Predictions of a model fitted to DFT for known or invented materials (not first-principles results)

SrCaMgZnGe2O8 (space group Pc) was studied in ML-DFT (r2SCAN), where its compression modulus equals 89 GPa.